Surrogate-model predictions for materials that may not exist (not first-principles results)

[ML-r2SCAN+rVV10] (NH4)2TeBr6 in Fm-3m, (100) surface: ionization energy = 6.16 eV
[ML-r²SCAN] Mn dissolved in Pt at 750 K: Gibbs free energy of grain boundary segregation = 0.09 eV
[ML-r²SCAN] Cu₆DyO₈Cl in Fm-3m, No. 225, Cl and Cu on each other's sites, charge: 0: formation energy of a close antisite pair = 3.60 eV
[ML-RPBE] Ga₂Ta₄N(010) surface in Pbam, No. 55: E_ads(H) from RPBE = -0.75 eV